Learned estimates of DFT results for materials that may not exist.

Within ML-r²SCAN, Ag2TiF6 (P-3m1) is found to have an incompressibility K of 51 GPa.
Sr2IrSn8 (P4/mmm) was studied in ML-r²SCAN, where its incompressibility K equals 57 GPa.
MgGaFe6Sb3 (I4/mmm) was studied in ML-r²SCAN, where its incompressibility K equals 83 GPa.
Within ML-r²SCAN, Ag2Zn9Al (P4/mmm) is found to have an incompressibility K of 93 GPa.
Ta5AlGa2 (I4/mcm) was studied in ML-r²SCAN, where its incompressibility K equals 193 GPa.
Within ML-r²SCAN, Y3O (P6322) is found to have an incompressibility K of 68 GPa.
HfTiBi4In2 (P4/mmm) was studied in ML-r²SCAN, where its incompressibility K equals 57 GPa.
Within ML-r2SCAN+rVV10, In3PTe3 (Pmn21) is found to have an incompressibility K of 34 GPa.
CoNi6Au (Fm-3m) was studied in ML-r²SCAN, where its incompressibility K equals 204 GPa.
Within ML-r²SCAN, IrCoRuGe2 (I-4m2) is found to have an incompressibility K of 209 GPa.
ZrCo4Pd (F-43m) was studied in ML-r²SCAN, where its incompressibility K equals 183 GPa.
Zr3In (Pm-3n) was studied in ML-r²SCAN, where its incompressibility K equals 100 GPa.